Machine-learning estimates, not calculations

{"formula": "monoclinic HfO2", "sg": "P21/c", "case": "Ta on Hf's site next to W on Hf's site", "xc": "ML-predicted HSE", "binding energy (positive if they attract) (Ta_Hf(0) + W_Hf(0) → Ta_Hf–W_Hf(0)) [eV]": 0.11}
{"formula": "alpha-Al2O3", "case": "defect pair of fluorine on the oxygen site and antimony on the aluminum site", "xc": "surrogate HSE", "binding energy (positive if they attract) (Fermi level at the valence band's top) [eV]": -0.96}
{"formula": "alpha-Ge", "case": "defect pair of substitutional sulfur and chromium in an interstitial position", "xc": "ML-HSE", "binding energy (positive if they attract) (Fermi level at the conduction band's bottom) [eV]": 1.39}
{"formula": "4H-SiC", "case": "defect pair of gallium on the carbon site and antimony on the carbon site", "xc": "ML-predicted HSE", "binding energy (positive if they attract) (Ga_C(-1) + Sb_C(+1) → Ga_C–Sb_C(0)) [eV]": 0.31}
{"formula": "m-ZrO2", "case": "defect pair of silver on the zirconium site and silicon on the zirconium site", "xc": "ML-estimated HSE", "remark": "shallow levels aren't counted", "transition level above valence band (-1/-2) [eV]": 1.8}
{"formula": "bixbyite In2O3", "sg": "Ia-3", "case": "defect pair of sodium on the indium site and tin on the indium site", "xc": "estimated HSE", "binding energy (positive if they attract) (Na_In(0) + Sn_In(+1) → Na_In–Sn_In(+1)) [eV]": 0.3}
{"formula": "hexagonal La2O3", "case": "defect pair of iodine on the oxygen site and molybdenum on the lanthanum site", "xc": "ML-predicted HSE", "remark": "shallow levels aren't counted", "transition level above valence band (+3/+2) [eV]": 2.25}
{"formula": "anatase TiO2", "sg": "I41/amd", "case": "defect pair of beryllium on the titanium site and gallium on the oxygen site", "xc": "ML-predicted HSE", "remark": "shallow levels aren't counted", "transition level above valence band (+1/-1) [eV]": 3.26}
{"formula": "ordered zinc-blende In0.5Ga0.5As", "sg": "P-4m2", "case": "migration of the F_As–v_As pair, q=+3", "xc": "ML-HSE", "migration barrier [eV]": 2.24}
{"formula": "zinc-blende CdTe", "sg": "F-43m", "case": "ruthenium interstitial migration, q=+2", "xc": "surrogate HSE", "migration barrier [eV]": 0.96}
{"formula": "β-Ga2O3", "sg": "C2/m", "case": "Zn on Ga's site next to interstitial Mn", "xc": "ML-predicted HSE", "binding energy (positive if they attract) (Zn_Ga(-1) + Mn_i(+3) → Zn_Ga–Mn_i(+2)) [eV]": 1.83}
{"formula": "cubic Sc2O3", "sg": "Ia-3", "case": "defect pair of magnesium on the scandium site and phosphorus on the scandium site", "xc": "surrogate HSE", "remark": "shallow levels aren't counted", "transition level above valence band (+1/-1) [eV]": 4.12}
{"formula": "wurtzite ZnO", "sg": "P63mc", "case": "iodine interstitial migration, q=+1", "xc": "ML-estimated r²SCAN", "migration barrier [eV]": 0.56}
{"formula": "h-BN", "sg": "P63/mmc", "case": "B on N's site next to Hf on B's site", "xc": "ML-HSE", "remark": "shallow levels aren't counted", "transition level above valence band (+3/+1) [eV]": 0.43}
{"formula": "rutile SnO2", "case": "defect pair of antimony on the tin site and tellurium on the oxygen site", "xc": "ML-predicted HSE", "binding energy (positive if they attract) (Sb_Sn(+1) + Te_O(+4) → Sb_Sn–Te_O(+5)) [eV]": -1.18}
{"formula": "beta-Si3N4", "sg": "P63/m", "case": "defect pair of boron on the silicon site and a silicon vacancy defect", "xc": "surrogate HSE", "remark": "shallow levels aren't counted", "transition level above valence band (0/-1) [eV]": 1.34}